Machine-learning estimates, not calculations

According to ML-predicted HSE06, the Nb_Si-Zn_Si pair in beta-Si3N4 [P63/m] has a pair binding energy for a Fermi level at the valence band's top of 0.52 eV.
At the ML-predicted HSE06 level, I on O's site next to interstitial O in monoclinic HfO2 [P21/c] shows a binding energy (positive if they attract) (Fermi level at mid-gap) of 1.27 eV.
According to estimated HSE06, substitutional Ta on the Sn site immediately neighbouring substitutional Ca on the Sn site in rutile SnO2 has an energy gain upon Ca_Sn(-2) + Ta_Sn(+1) → Ca_Sn–Ta_Sn(-1) of 1.3 eV.
At the surrogate HSE06 level, a complex of F in place of one Si atom and interstitial Co in 4H-SiC shows an equilibrium binding energy at the conduction band's bottom of 3.55 eV.